Neither calculated nor measured, every value below is a machine-learned model's estimate of what the named method would find. Some random noise has been added.

With exchange and correlation described by ML-r2SCAN, the energy of segregation (dopant at the optimal interface site minus dopant in the semiconductor) for a substitutional Ga atom where RhSn2 meets Si (111) (remark: an idealized interface) is -1.1 eV.
Based on ML-r2SCAN, the segregation energy (energy change on moving the dopant from inside the semiconductor to its most stable interface site) for a substitutional N atom at the Si (100) face beneath a layer of Ta2AlC (MAX phase) (remark: an idealized interface) is estimated at -2.8 eV.
For reference, the ML-r2SCAN best-site segregation energy for Mo at an interstitial site at the interface of TiSi on SiGe (100) (remark: an idealized interface) is -2.2 eV.
For a system consisting of interstitial Fe at the buried interface of Ni2Ge-covered Si (110) (remark: an idealized interface), the ML-r2SCAN dopant segregation energy is -1.97 eV.
As for a single Ni interstitial placed at the Mo2C-on-Si (110) interface (remark: an idealized interface), the interface segregation energy with ML-r2SCAN comes out at about -1.4 eV.
When the Al interstitial sitting between the Au2Ga (relaxed from COD 1510410) film and the Si (110) surface (remark: an idealized interface) is treated with ML-r2SCAN, the segregation energy per atom (most stable interface position minus a position inside the semiconductor) is -3.4 eV.
The ML-r2SCAN functional places the solute segregation energy (energy with the dopant at its preferred interface site less that with it in the semiconductor) for Co at an interstitial site at the interface of VN on Si (111) (remark: an idealized interface) at about -0.9 eV.
We report the ML-r2SCAN solute segregation energy (energy with the dopant at its preferred interface site less that with it in the semiconductor) for Pt2Ge on Si (100) with substitutional Be on the Si site at the interface (remark: an idealized interface) as -2.6 eV.
Note that the ML-r2SCAN interfacial segregation energy for a single S interstitial at the Si (110) face beneath a layer of TaB (relaxed from COD 2310099) (remark: an idealized interface) is about -1.72 eV.
Modelling Fe at an interstitial site placed at the Zr5Ge3-on-Ge (110) interface (remark: an idealized interface) with ML-r2SCAN, one finds that the interfacial segregation energy (energy at the preferred interface site, taking the semiconductor interior as zero) is -3.4 eV.
This section concerns the Cu interstitial at the interface of Si (111) with an overlayer of Ca (remark: an idealized interface), whose interface segregation energy in ML-r2SCAN is -2.0 eV.
The dopant segregation energy (positive if the dopant prefers the semiconductor interior to every interface site) obtained with ML-r2SCAN for an interstitial Cl atom placed at the ZrGe-on-Ge (110) interface (remark: an idealized interface) is -2.8 eV.
The entry for vanadium at an interstitial site at the junction of Nb3In and Si (111) (remark: an idealized interface) records the ML-r2SCAN segregation energy (dopant energy at the best interface site minus that inside the semiconductor) as -2.3 eV.
The ML-r2SCAN number for the segregation energy (best interface site versus semiconductor bulk, negative values favour pile-up) of the amorphous SiO1.22N0.52/Si (100) interface with an extra Mn atom between lattice sites (remark: an idealized interface; a learned potential made the glass) is -0.04 eV.
For a system consisting of the C_Si substitutional defect at the junction of TiGa3 and Si (100) (remark: an idealized interface), the ML-r2SCAN interfacial segregation energy (energy at the preferred interface site, taking the semiconductor interior as zero) is about 0.0 eV.
Based on ML-r2SCAN, the segregation energy (minimum dopant energy over interface sites minus its energy within the semiconductor) for Se at a site normally held by Si at the boundary between Si (100) and a film of Pd2As (relaxed from COD 9012381) (remark: an idealized interface) is estimated at -1.4 eV.
